| Compound | Method | Remark | Result |
|---|---|---|---|
| KTa0.5Nb0.5O3/Ba0.5Sr0.5Zr0.25Hf0.75O3 heterojunction, (001) orientation, at the in-plane lattice constant of SrTiO3 | an ML model of a dielectric-dependent hybrid with spin–orbit coupling | this method failed a lab check | conduction band lineup (Ba0.5Sr0.5Zr0.25Hf0.75O3 measured from KTa0.5Nb0.5O3) 2.34 eV |
| β-Al1.5In0.5O3/β-AlIn0.5Ga0.5O3 heterojunction, (010) orientation, at the in-plane lattice constant of β-Ga2O3 | an ML model of a dielectric-dependent hybrid with spin–orbit coupling | this method failed a lab check | conduction band lineup (β-AlIn0.5Ga0.5O3 measured from β-Al1.5In0.5O3) -0.79 eV |
| β-Al1.5In0.25Ga0.25O3/β-Al0.75Ga1.25O3 heterojunction, (010) orientation, at the in-plane lattice constant of β-AlGaO3 | an ML model of a dielectric-dependent hybrid with spin–orbit coupling | this method failed a lab check | conduction band lineup (β-Al0.75Ga1.25O3 measured from β-Al1.5In0.25Ga0.25O3) -0.14 eV |
| β-Al1.25In0.25Ga0.5O3/β-Al0.25Ga1.75O3 heterojunction, (001) orientation, at the in-plane lattice constant of β-AlIn0.25Ga0.75O3 | an ML model of a dielectric-dependent hybrid with spin–orbit coupling | this method failed a lab check | conduction band lineup (β-Al0.25Ga1.75O3 measured from β-Al1.25In0.25Ga0.5O3) -0.45 eV |
| β-Al1.5Ga0.5O3/β-Al0.5In0.5GaO3 on β-Ga2O3(001) | an ML model of a dielectric-dependent hybrid with spin–orbit coupling | this method failed a lab check | conduction band lineup (β-Al0.5In0.5GaO3 measured from β-Al1.5Ga0.5O3) -1.29 eV |
| LaAl0.75Y0.25O3/Ba0.5Sr0.5Hf0.25Ti0.75O3 heterojunction, (001) orientation, at the in-plane lattice constant of SrTiO3 | an ML model of a dielectric-dependent hybrid with spin–orbit coupling | this method failed a lab check | conduction band lineup (Ba0.5Sr0.5Hf0.25Ti0.75O3 measured from LaAl0.75Y0.25O3) -2.73 eV |
| NaTaO3/PbSn0.25Ti0.75O3 heterojunction, (001) orientation, at the in-plane lattice constant of K0.5Na0.5Nb0.5Sb0.5O3 | an ML model of a dielectric-dependent hybrid with spin–orbit coupling | this method failed a lab check | conduction band lineup (PbSn0.25Ti0.75O3 measured from NaTaO3) -0.52 eV |
| SrZrO3/Ba0.5Pb0.5TiO3 heterojunction, (001) orientation, at the in-plane lattice constant of LaScO3 | an ML model of a dielectric-dependent hybrid with spin–orbit coupling | this method failed a lab check | conduction band lineup (Ba0.5Pb0.5TiO3 measured from SrZrO3) -1.99 eV |